Surrogate-model predictions

Q: What does ML-r2SCAN+rVV10 give for the F-43m LiAlSi(100)/R-3m KYS2(10-14) interface?
A: The separation work is 1.2 J/m2.

Task: estimate the ML-r2SCAN+rVV10 result for the P2_1/m zirconium tritelluride (001)/I4/mmm titanium trialuminide (112) interface.
Answer: separation work 0.88 J/m2

Task: estimate the ML-r2SCAN+rVV10 result for the Pm-3m CoGa(111)/Fm-3m strontium fluoride (111) interface (remark: this method failed a lab check: work of separation).
Answer: separation work 0.99 J/m2

Q: What does ML-r2SCAN+rVV10 give for Co(0001) on Ti-ended CaTiO3(010) (orthorhombic perovskite structure) (remark: this method failed a lab check: a work of adhesion's change between two substrates)?
A: The ideal work of separation (W_sep) is 1.63 J/m2.

Task: estimate the ML-r2SCAN+rVV10 result for the P2_13 PdGa(110)/Fm-3m titanium nitride (100) interface.
Answer: separation work 1.59 J/m2

Task: estimate the ML-r2SCAN+rVV10 result for the P6_3/mcm Zr5Si3(10-11)/Fm-3m gold(110) interface.
Answer: separation work 3.59 J/m2

Q: What does ML-r2SCAN+rVV10 give for the Pm-3n Nb3Au(100)/Fm-3m indium monotelluride (111) interface?
A: The separation work is 2.57 J/m2.

Q: What does ML-r2SCAN+rVV10 give for the P6/mmm LaGa2(0001)/P-3m1 titanium diselenide (0001) interface?
A: The separation work is 2.26 J/m2.

Q: What does ML-r2SCAN+rVV10 give for the I4/mcm Cr5B3(001)/Pm-3m cobalt aluminide (100) interface?
A: The separation work is 6.61 J/m2.

Task: estimate the ML-r2SCAN+rVV10 result for the Fm-3m scandium nitride (100)/F-43m YNiSb(100) interface.
Answer: separation work 1.32 J/m2

Task: estimate the ML-r2SCAN+rVV10 result for the P6_3/mmc ruthenium(10-10)/Fm-3m lanthanum(111) interface.
Answer: separation work 4.07 J/m2

Task: estimate the ML-r2SCAN+rVV10 result for the I4/mmm indium(101)/C2/m Ni3Sn4(001) interface.
Answer: separation work 1.42 J/m2